These calculated values have been blurred a little, so none is exact.

Method: approximate hybrid DFT (HSE06); property: [0 0 1] migration barrier; structure: Gaᵢ migration in β-silicon nitride (+1 charge state); value: 0.39 eV.
The short answer is that the approximate PBE0 binding energy for (Ca_Y-Hf_Y)′ from Ca_Y′ + Hf_Y× (positive if bound) for the complex formed by substitutional hafnium on the yttrium site and substitutional calcium on the yttrium site in cubic yttria is about -0.12 eV.
Question: For the complex formed by the lithium interstitial and a vacancy on the silicon sublattice in alpha-quartz silicon dioxide (remark: the host may rearrange around v_Si–Li_i(0)), what is the binding energy for neutral defects (positive if bound) in approximate hybrid DFT (HSE06)? Answer: about 5.76 eV.
We consider a tetragonal WO₃(001)/tetragonal Cu₂HgGeS₄(001) stack, for which the approximate r2SCAN+rVV10 with HSE06 band edges conduction-band offset (WO₃ minus Cu₂HgGeS₄) is -1.98 eV.
The table lists the approximate hybrid DFT (HSE06) binding energy for (Zn_Sn-Hᵢ)′ from Zn_Sn′′ + Hᵢ• (positive if bound) for the complex formed by the hydrogen interstitial and substitutional zinc on the tin site in cassiterite (stannic oxide) as about 1.0 eV.
Note that the approximate hybrid DFT (HSE06) 3D migration barrier for Asᵢ migration in bixbyite scandia (-1 charge state) is 1.6 eV.
If approximate DFT (r2SCAN) is used for interfacial Mg occupying Al or Ga lattice sites in the AlN/GaN(0001) heterostructure (2.85×10¹⁴ per cm²), the resulting segregation energy E_seg from the GaN interior is about -0.04 eV.
The approximate r2SCAN+rVV10 with HSE06 band edges valence-band offset (CdPSe₃ minus MoTe₂) for a MoTe₂/CdPSe₃ heterobilayer (remark: this method failed a lab check: barrier for holes) is -1.3 eV.
For reference, the approximate DFT (r2SCAN) mean segregation energy ΔE_seg per point defect for a Σ5(210) boundary in Co with co-segregated H (interstitial positions 2 and 3) and P (small-volume substitutional position) is about -0.9 eV.
Note that the approximate r2SCAN+rVV10 work of separation (WoS) for rhombohedral Ni₃Se₂(101̄1) deposited on cubic InAs(110) (remark: this method failed a lab check: work of separation) is about 0.72 J m-2.
Our approximate PBE0 estimate of the (0/−) acceptor level above the valence band for the complex formed by substitutional lithium on the aluminum site and substitutional lithium on the aluminum site in w-aluminum nitride (remark: the host may rearrange around Li_Al–Li_Al(0); Li_Al–Li_Al can rearrange into a lower defect) is about 2.0 eV.
If approximate hybrid DFT (HSE06) is used for La on Hf's site next to Sr on Hf's site in HfO2 (Pca21) (remark: the host may rearrange around La_Hf–Sr_Hf(0)), the resulting binding energy for (La_Hf-Sr_Hf)× from La_Hf× + Sr_Hf× (positive if bound) is 0.1 eV.
